Please note that all values here are machine-learned estimates of the indicated method's results, not actual calculations or measurements. Some random noise has been added.

With surrogate DFT-r2SCAN, the segregation energy for a single nitrogen atom replacing Ge in the interfacial region of MgGa2 (relaxed from COD 1523559)/Ge (001) (remark: an idealized interface) is -3.0 eV.
Result for the O$_\text{Ge}$–B$_\text{i}$ complex in zinc-blende SiGe (F$\bar{4}$3m, an ordered alloy), surrogate DFT-HSE06 level, binding energy of the complex (positive means attraction) for neutral pair from neutral constituents: 4.06 eV.
For reference, the surrogate DFT-r2SCAN segregation energy (dopant energy at the best interface site minus that inside the semiconductor) for one nitrogen atom in place of a host Ge atom in the interfacial region of RhGe/Ge (001) (remark: an idealized interface) is about -1.0 eV.
In surrogate DFT-r2SCAN, the energy of segregation (dopant at the optimal interface site minus dopant in the semiconductor) associated with one antimony atom in place of a host Si atom at the plane of contact between GdSi and SiGe (001) (remark: an idealized interface) is -2.6 eV.
The surrogate r²SCAN+rVV10 data give the work of adhesion (energy per area to part the interface into relaxed surfaces, leaving the impurity where the energy is lower) for N-terminated ε-Fe2N-structured Ta2N (-12-11) coated with TiN (001), with phosphorus impurities at 1.3e15 cm⁻² at the boundary (remark: this method has passed no lab check, and failed one on pairs that react) as 1.1 J/m^2.
If you need the interstitial-to-cluster binding energy for the sodium interstitial attached to the vacancy-dopant cluster Te2V in α-Ge (remark: all defects neutral), surrogate DFT-HSE06 gives 1.16 eV.
In the case of TiSi2 (111) (C54 type) coated with Al3Sc (111), with a sheet density of 9.6e14 nitrogen atoms per cm² at the boundary (remark: not checked against measurements), the relaxed separation energy per unit area from surrogate DFT-r2SCAN is about 1.21 J/m^2.
